Predictions of a model fitted to DFT for materials that may not exist (not simulated directly)

With ML-DFT (r2SCAN), we obtain for Dy$_{2}$FeNiPt$_{2}$Ga$_{2}$ [P-4m2, #115] a cohesive energy with spin-orbit coupling of 4.88 eV/atom.

With ML-DFT (r2SCAN), we obtain for CaSc4Co5 [P4/mmm] a cohesive energy with spin-orbit coupling of 4.30 eV/atom.

Calculations on Ac$_{2}$La$_{6}$Pd$_{3}$Pt$_{3}$ [Cmcm, #63] with ML-DFT (r2SCAN) yield a cohesive energy with spin-orbit coupling of 5.00 eV/atom.

Calculations on HfTi$_{2}$InGe$_{8}$Pd$_{4}$ [P4mm, #99] with ML-DFT (r2SCAN) yield a cohesive energy with spin-orbit coupling of 4.44 eV/atom.

Calculations on VCu$_{2}$Ni$_{8}$ [C2/m, #12] with ML-DFT (r2SCAN) yield a cohesive energy with spin-orbit coupling of 4.50 eV/atom.

Calculations on Th2TcCo3 [C2/m] with ML-DFT (r2SCAN) yield a cohesive energy with spin-orbit coupling of 5.25 eV/atom.

With ML-DFT (r2SCAN), we obtain for TaNiSn [F-43m, #216] a cohesive energy with spin-orbit coupling of 5.19 eV/atom.

Calculations on ScVRhRu [F-43m, #216] with ML-DFT (r2SCAN) yield a cohesive energy with spin-orbit coupling of 5.60 eV/atom.

With ML-DFT (r2SCAN), we obtain for Nd$_{5}$Er$_{9}$Pt$_{6}$ [Cm, #8] a cohesive energy with spin-orbit coupling of 5.31 eV/atom.

With ML-DFT (r2SCAN), we obtain for Sc2TiIr3Ge3 [Amm2] a cohesive energy with spin-orbit coupling of 5.73 eV/atom.

Calculations on Y$_{4}$GaCuGe$_{6}$Rh$_{8}$ [P-4m2, #115] with ML-DFT (r2SCAN) yield a cohesive energy with spin-orbit coupling of 5.28 eV/atom.

With ML-r2SCAN+rVV10, we obtain for Rb$_{3}$TlSe$_{3}$ [C2/m, #12] a cohesive energy with spin-orbit coupling of 2.80 eV/atom.

Calculations on Se14GeBi [P4/mmm] with ML-DFT (r2SCAN) yield a cohesive energy with spin-orbit coupling of 2.49 eV/atom.

Calculations on Zr$_{3}$Ru$_{2}$PtCu$_{3}$ [P31m, #157] with ML-DFT (r2SCAN) yield a cohesive energy with spin-orbit coupling of 5.57 eV/atom.

With ML-DFT (r2SCAN), we obtain for LiTi$_{8}$V$_{3}$Sn$_{4}$ [P4$_{2}$/mmc, #131] a cohesive energy with spin-orbit coupling of 4.33 eV/atom.

With ML-r2SCAN+rVV10, we obtain for Ba5Ca5Sn2Sb4 [Pnma] a cohesive energy with spin-orbit coupling of 3.57 eV/atom.

With ML-r2SCAN+rVV10, we obtain for Sr$_{3}$Ag$_{4}$Sn$_{8}$Bi$_{9}$ [P4/mmm, #123] a cohesive energy with spin-orbit coupling of 2.79 eV/atom.

With ML-DFT (r2SCAN), we obtain for Mg$_{4}$GeSn [P4/mmm, #123] a cohesive energy with spin-orbit coupling of 2.60 eV/atom.

With ML-DFT (r2SCAN), we obtain for Hf3Mn3B2 [P3m1] a cohesive energy with spin-orbit coupling of 5.39 eV/atom.

With ML-DFT (r2SCAN), we obtain for Tl$_{2}$Pd(IO$_{3}$)$_{6}$ [R-3, #148] a cohesive energy with spin-orbit coupling of 2.73 eV/atom.

Calculations on Ti$_{3}$AuZn$_{3}$ [Imm2, #44] with ML-DFT (r2SCAN) yield a cohesive energy with spin-orbit coupling of 3.40 eV/atom.

With ML-r2SCAN+rVV10, we obtain for Sr$_{5}$Np$_{2}$Cu$_{2}$GeS$_{12}$ [Pm, #6] a cohesive energy with spin-orbit coupling of 4.81 eV/atom.

With ML-DFT (r2SCAN), we obtain for LiSb$_{3}$Sn$_{4}$ [P6$_{3}$mc, #186] a cohesive energy with spin-orbit coupling of 2.73 eV/atom.

With ML-DFT (r2SCAN), we obtain for Y$_{6}$Zr$_{2}$TaV$_{3}$In$_{4}$B$_{4}$ [P1, #1] a cohesive energy with spin-orbit coupling of 5.01 eV/atom.